Interstitial Na in Na4WO5 (P-1) was studied in ML-r²SCAN with HSE06 band edges (remark: further charges may be stable), where its transition level above valence band (+1/0) equals 4.15 eV.

Within ML-DD-RSH-CAM, an Au atom occupying a Mg lattice site (AuMg) in trigonal Mg$_2$BaAs$_2$ (P$\bar{3}$m1) (remark: further charges may be stable) is found to have a transition level above valence band (+1/0) of 0.39 eV.